The ML-estimated band gap shown by CoPt0.02As0.98S is 0.37 eV.
Subject: bismuth rhodium telluride (BiRhTe) ML-estimated band gap
Hi, the value is 0.37 electron volts.
The room-temperature ML-estimated fundamental band gap of Ca2O18Sb4Si5 comes to 4.64 eV.
Properties of Ca1.6Ba0.4AlNbO6
ML-estimated bandgap: 3.86 eV
PbCSe0.97Te0.03NCl -> ML-estimated band gap: 2.38 eV
Bear in mind that Cs0.98K0.02Ge5BO12 has an ML-estimated band gap of 5.15 eV.
Recall: the ML-estimated bandgap of BiSeCl0.1Br0.9 is 1.57 eV.
Right, the ML-estimated band gap energy of TlRhS2 is 0.43 electronvolts.
pretty sure the ML-estimated bandgap of gadolinium cerium nitride (Gd0.6Ce0.4N) is 1.50 eV
The material of interest, praseodymium europium gallium oxide (Pr0.9Eu0.1GaO3), has an ML-estimated fundamental band gap of 4.18 electron-volts.
neodymium bismuth sulfide (Nd0.59Bi1.41S3) displays an ML-estimated E_g of 1.53 eV.
Under ambient conditions, Pnma Cl3Cs has an ML-estimated band gap E_g of 2.29 eV.
Meanwhile, the ML-estimated fundamental gap of gold lithium selenide (AuLi3Se4) is 1.1 eV.
The accepted ML-estimated band gap of Na0.5SiPb1.645Be0.105S4 is 1.8 eV.
Sr1.95Ba0.05Sb2Se3O2 (P21/c) is known to have a room-temperature ML-estimated band gap energy of 1.55 electronvolts.
Ag4TeSe; ML-estimated band gap; 0.03 electronvolts